Rough figures, taken from calculations and perturbed at random.

If you need the migration barrier (in all three dimensions) for Co migration by the interstitial mechanism in BAs (F-43m, zinc-blende, charge 0, unpaired electrons: 1), approximate HSE gives about 1.75 eV.
We consider the N–Zn complex (N_O–Zn_Ga) in monoclinic gallium(III) oxide, for which the approximate HSE binding energy (positive if they attract) (Fermi level at the conduction band's bottom) is -0.78 eV.
With exchange and correlation described by approximate HSE, the migration barrier (along [0 1 0]) for H_i migration in θ-aluminum oxide (q = +1) is 0.46 eV.
When the P-doped Ir Σ27(115) grain boundary (interstitial site 1) is treated with approximate r2SCAN (VASP, on a learned potential's structure, coarse mesh), the segregation energy per defect is -3.0 eV.
Entry for F migration by the vacancy mechanism in HfSiO4 (I41/amd, zircon-type, on O's site, paired with a vacancy of O, charge +1): approximate HSE migration barrier (in all three dimensions) = 4.05 eV.
For Si incorporated on Al or Ga sites at the AlN/GaN(0001) heterojunction interface (incorporated dose: 0.71x10^14 at/cm2), the segregation energy (from the interior of GaN) at the approximate r²SCAN level of theory is 0.34 eV.
In the case of ZrNCl on MoSi2N4 (remark: this method failed a lab check: barrier for holes), the hole barrier from the lower sheet into the upper from approximate r2SCAN+rVV10 with HSE06 band edges is about 1.41 eV.
When the Si0.5Ge0.5/Si(110) heterojunction with Te on an interfacial Ge or Si site (incorporated dose: 1.19x10^14 at/cm2) (remark: the alloy is an ordered stand-in) is treated with approximate r²SCAN, the energy relative to the main interface site (in place of Ge, in the second atomic layer of Si0.5Ge0.5) is about 0.1 eV.
Approximate r2SCAN+rVV10 with HSE06 band edges | In2Se3-tet on Mo0.5W0.5Te2 | electron barrier from the lower sheet into the upper | about -0.63 eV
Modelling N_i migration in corundum aluminum oxide (q = +3) (remark: r2SCAN's barrier changed by +0.36 eV from the smaller supercell to the larger, so it may not be converged in the cell's size) with approximate HSE, one finds that the migration barrier (in all three dimensions) is about 2.9 eV.
For the conduction offset (film less substrate) of I-42d CuGaSe2(110) on Cmcm Sr2Ta2O7(010), approximate r2SCAN+rVV10 with HSE06 band edges yields 0.21 eV.
According to approximate r²SCAN, the segregation energy (from the interior of Si0.5Ge0.5) for the Si0.5Ge0.5/Si(110) heterojunction with Sb on an interfacial Ge or Si site (incorporated dose: 0.6x10^14 at/cm2) (remark: the alloy is an ordered stand-in) equals about 0.1 eV.
